compound	space group	functional	volume per atom [Å³/atom]
Na3GaCr2O6	Ibca	ML-r2SCAN+U	10.3